Estimated by a model fitted to DFT

| Crystal | Space group | System | Functional | Result |
|---|---|---|---|---|
| β-Ga2O3 | C2/m | Sn on Ga's site next to interstitial Ni | ML-estimated hybrid DFT (HSE06) | pair binding energy (isolated defects minus complex) for neutral pair from neutral constituents 0.08 eV |
| 2H-WSe2 | No. 194 | complex formed by a Ti atom occupying a W lattice site and a Mo atom occupying a W lattice site | estimated hybrid DFT (HSE06) | pair binding energy (isolated defects minus complex) for Mo_W (q = 0) + Ti_W (q = -2) -> (Mo_W-Ti_W) (q = -2) -0.19 eV |
| monoclinic ZrO2 | P21/c | B on Zr's site next to N on O's site | ML-hybrid DFT (HSE06) | pair binding energy (isolated defects minus complex) for B_Zr (q = -1) + N_O (q = -1) -> (B_Zr-N_O) (q = -2) 0.1 eV |
| wurtzite ZnO | - | complex formed by C at an interstitial site and an O-site vacancy | ML-estimated hybrid DFT (HSE06) | pair binding energy (isolated defects minus complex) for neutral pair from neutral constituents 1.08 eV |
| Ge-I | - | complex formed by Cr at an interstitial site and a Cl substitutional | ML-predicted hybrid DFT (HSE06) | pair binding energy (isolated defects minus complex) for Cl_Ge (q = -1) + Cr_i (q = 0) -> (Cl_Ge-Cr_i) (q = -1) 1.78 eV |
| beta-Si3N4 | - | complex formed by a Sn atom occupying a Si lattice site and a Ba atom occupying a Si lattice site | ML-hybrid DFT (HSE06) | pair binding energy (isolated defects minus complex) for Fermi energy at the valence band edge 0.3 eV |
| alpha-quartz SiO2 | P3221 | P on Si's site next to S on O's site | ML-predicted hybrid DFT (HSE06) | pair binding energy (isolated defects minus complex) for neutral pair from neutral constituents 0.74 eV |
| diamond cubic Si | No. 227 | complex formed by Li at an interstitial site and Co at an interstitial site | surrogate hybrid DFT (HSE06) | pair binding energy (isolated defects minus complex) for neutral pair from neutral constituents 0.27 eV |
| Si2N2O | Cmc21 | Ti on Si's site next to a vacancy of N | ML-estimated hybrid DFT (HSE06) | pair binding energy (isolated defects minus complex) for Ti_Si (q = 0) + V_N (q = 0) -> (Ti_Si-V_N) (q = 0) 1.55 eV |
| cubic CaF2 | - | complex formed by an Y atom occupying a Ca lattice site and a B atom occupying a Ca lattice site | surrogate hybrid DFT (HSE06) | pair binding energy (isolated defects minus complex) for Fermi energy at mid-gap 0.04 eV |
| wurtzite BeO | - | complex formed by a S atom occupying an O lattice site and a C atom occupying an O lattice site | surrogate hybrid DFT (HSE06) | pair binding energy (isolated defects minus complex) for C_O (q = 0) + S_O (q = 0) -> (C_O-S_O) (q = 0) 1.09 eV |
| alpha-quartz GeO2 | - | complex formed by a Mn atom occupying a Ge lattice site and a C atom occupying an O lattice site | surrogate hybrid DFT (HSE06) | pair binding energy (isolated defects minus complex) for C_O (q = +2) + Mn_Ge (q = 0) -> (C_O-Mn_Ge) (q = +2) 1.61 eV |
| 4H-SiC | No. 186 | complex formed by O at an interstitial site and a Be atom occupying a C lattice site | ML-estimated hybrid DFT (HSE06) | pair binding energy (isolated defects minus complex) for Be_C (q = +1) + O_i (q = 0) -> (Be_C-O_i) (q = +1) 2.95 eV |
| 2H-MoS2 | No. 194 | complex formed by a Ti atom occupying a Mo lattice site and a Mg atom occupying a Mo lattice site | estimated hybrid DFT (HSE06) | pair binding energy (isolated defects minus complex) for Fermi energy at the conduction band edge -1.63 eV |
| cubic BAs | F-43m | Sn on B's site next to W on B's site | estimated hybrid DFT (HSE06) | pair binding energy (isolated defects minus complex) for Sn_B (q = +1) + W_B (q = +1) -> (Sn_B-W_B) (q = +2) -0.28 eV |
| 2H-WS2 | No. 194 | complex formed by a S-site vacancy and a Fe atom occupying a W lattice site | ML-predicted hybrid DFT (HSE06) | pair binding energy (isolated defects minus complex) for Fe_W (q = 0) + V_S (q = 0) -> (Fe_W-V_S) (q = 0) 0.31 eV |
| zinc-blende ZnSe | - | complex formed by a Ti atom occupying a Zn lattice site and a F atom occupying a Se lattice site | surrogate hybrid DFT (HSE06) | pair binding energy (isolated defects minus complex) for F_Se (q = -1) + Ti_Zn (q = 0) -> (F_Se-Ti_Zn) (q = -1) 0.62 eV |
| alpha-Al2O3 | R-3c | Mo on Al's site next to Se on O's site | estimated hybrid DFT (HSE06) | pair binding energy (isolated defects minus complex) for Mo_Al (q = 0) + Se_O (q = 0) -> (Mo_Al-Se_O) (q = 0) 0.59 eV |
| wurtzite GaN | No. 186 | complex formed by C at an interstitial site and an O atom occupying a N lattice site | estimated hybrid DFT (HSE06) | pair binding energy (isolated defects minus complex) for O_N (q = +1) + C_i (q = 0) -> (O_N-C_i) (q = +1) 0.35 eV |
| zinc-blende SiGe | F-43m | Ba on Ge's site next to N on Ge's site, an ordered alloy | surrogate hybrid DFT (HSE06) | pair binding energy (isolated defects minus complex) for Fermi energy at mid-gap 1.61 eV |
| InGaZnO4 | No. 10 | complex formed by N at an interstitial site and an Al atom occupying an In lattice site, an ordered alloy | ML-estimated hybrid DFT (HSE06) | pair binding energy (isolated defects minus complex) for Al_In (q = 0) + N_i (q = +2) -> (Al_In-N_i) (q = +2) 0.68 eV |
| zircon-type ZrSiO4 | - | complex formed by a C atom occupying a Zr lattice site and a Ba atom occupying a Zr lattice site | ML-hybrid DFT (HSE06) | pair binding energy (isolated defects minus complex) for Fermi energy at the valence band edge 0.93 eV |
| bixbyite In2O3 | Ia-3 | Ca on In's site next to interstitial O | ML-predicted hybrid DFT (HSE06) | pair binding energy (isolated defects minus complex) for Ca_In (q = -1) + O_i (q = +2) -> (Ca_In-O_i) (q = +1) 1.68 eV |
| zinc-blende GaAs | F-43m | Ta on Ga's site next to Y on Ga's site | ML-estimated hybrid DFT (HSE06) | pair binding energy (isolated defects minus complex) for Fermi energy at mid-gap 0.09 eV |